Predictions of a model fitted to DFT for known or invented materials (not calculations).

SnW in Pmmn | ML-r2SCAN meta-GGA | interband ε2 (1.25 eV) 23.6
Pd2NiIn4 in R-3m | ML-r2SCAN meta-GGA | interband ε2 (1.25 eV) 19.3
Sr2Sb2Al in P4/mbm | ML-r2SCAN meta-GGA | interband ε2 (1.25 eV) 8.1
TiZr6Yb5 in Cmmm | ML-r2SCAN meta-GGA | interband ε2 (1.25 eV) 35.2
Ga2Ti3Sr2 in C2/m | ML-r2SCAN meta-GGA | interband ε2 (1.25 eV) 22.5
BaGe2Bi2Pt17 in P-3m1 | ML-r2SCAN meta-GGA | interband ε2 (1.25 eV) 34.2
PdZn6ScY6Ca in P3m1 | ML-r2SCAN meta-GGA | interband ε2 (1.25 eV) 23.7
Ni6GeB2 in Immm | ML-r2SCAN meta-GGA | interband ε2 (1.25 eV) 35.1